Calculated results with some random noise added

At the approximate HSE06 level, Hf-site La complexed with Hf-site Sc (La_Hf–Sc_Hf) in monoclinic ordered Hf0.5Zr0.5O2 (No. 7) (ordered alloy structure) (remark: the host may rearrange around La_Hf–Sc_Hf(0)) shows a (2-/0) charge transition level above the VBM of 1.51 eV.
According to approximate HSE06, Hf-site La complexed with the Li interstitial (La_Hf–Li_i) in monoclinic hafnium dioxide has a binding energy E_b for La_Hf[-] + Li_i[+] → (La_Hf–Li_i)[0] (> 0 is attractive) of 0.35 eV.
According to approximate HSE06, diffusion of the Ga_Al-V_Al complex in corundum aluminium oxide (No. 167) (-3 charge state) has a migration energy (E_m) for three-dimensional transport of 2.5 eV.
At the approximate HSE06 level, W on In's site next to a vacancy of Ga in InGaZnO4 (P2/m) (an ordered alloy) (remark: W_In–v_Ga can rearrange into a lower defect) shows a (+/2+) charge transition level above the VBM of 1.23 eV.